Task: estimate the ML-r2SCAN result for CaMg5Se2S4 (P-421c).
Answer: average electron effective mass 0.3 m_0